Neural-network predictions for materials that may not exist (not first-principles results).

Task: estimate the ML-r2SCAN+rVV10 result for Y4N2Te2Se (C2/m).
Answer: highest phonon frequency 663 cm-1

Q: What does ML-r2SCAN+rVV10 give for ScPO3 (P21/m)?
A: The highest phonon frequency is 992 cm-1.

Task: estimate the ML-r2SCAN+rVV10 result for monoclinic BiSc3Se6 (P21/m).
Answer: highest phonon frequency 300 cm-1

Q: What does ML-r2SCAN+rVV10 give for monoclinic MoW4Se2SO6 (Pm)?
A: The highest phonon frequency is 735 cm-1.

Q: What does ML-DFT-r2SCAN give for rhombohedral K4ZnBi2 (R-3m)?
A: The highest phonon frequency is 266 cm-1.

Task: estimate the ML-r2SCAN+rVV10 result for monoclinic MnZrO3 (P21/m).
Answer: highest phonon frequency 755 cm-1

Q: What does ML-DFT-r2SCAN give for monoclinic scandium orthotantalate (ScTaO4) (P21/c)?
A: The highest phonon frequency is 854 cm-1.

Task: estimate the ML-r2SCAN+rVV10 result for rhombohedral YBiS3 (R3m).
Answer: highest phonon frequency 320 cm-1

Task: estimate the ML-r2SCAN+rVV10 result for YLaSe3 (P21/m).
Answer: highest phonon frequency 240 cm-1

Task: estimate the ML-DFT-r2SCAN result for Li2ZrAl2Si2GeN8 (Pc).
Answer: highest phonon frequency 978 cm-1

Q: What does ML-r2SCAN+rVV10 give for triclinic C6H12Br6O10Zn (P-1)?
A: The highest phonon frequency is 3470 cm-1.

Q: What does ML-r2SCAN+U give for tetragonal Ni3Mn2O6 (I4/mmm)?
A: The highest phonon frequency is 681 cm-1.

Q: What does ML-DFT-r2SCAN give for Sr6Mg7H26 (Immm)?
A: The highest phonon frequency is 1442 cm-1.

Task: estimate the ML-r2SCAN+rVV10 result for Cd2CaBi2 (P-3m1).
Answer: highest phonon frequency 178 cm-1

Task: estimate the ML-r2SCAN+U result for trigonal ordered V2Fe4Mo0.5W0.5O12 (P-3c1).
Answer: highest phonon frequency 778 cm-1

Task: estimate the ML-DFT-r2SCAN result for monoclinic TlPHS3 (C2/m).
Answer: highest phonon frequency 1650 cm-1

Task: estimate the ML-DFT-r2SCAN result for monoclinic BaMg2Al2N4 (Cm).
Answer: highest phonon frequency 774 cm-1

Q: What does ML-r2SCAN+rVV10 give for orthorhombic NiHg3Ge2O3 (Imm2)?
A: The highest phonon frequency is 748 cm-1.

Q: What does ML-DFT-r2SCAN give for cubic C7H14Cl2O3 (P213)?
A: The highest phonon frequency is 3216 cm-1.

Task: estimate the ML-r2SCAN+rVV10 result for orthorhombic Li2MgBr4 (Cmmm).
Answer: highest phonon frequency 337 cm-1

Task: estimate the ML-DFT-r2SCAN result for tetragonal Rb2CdV4O12 (P4/mmm).
Answer: highest phonon frequency 1050 cm-1

Task: estimate the ML-DFT-r2SCAN result for Sr3AgSbO6 (R-3c).
Answer: highest phonon frequency 639 cm-1

Task: estimate the ML-r2SCAN+rVV10 result for triclinic ordered Mg0.5Zn0.25Cd0.25SiP2 (P1).
Answer: highest phonon frequency 520 cm-1

Task: estimate the ML-DFT-r2SCAN result for M-neodymium orthotantalate.
Answer: highest phonon frequency 831 cm-1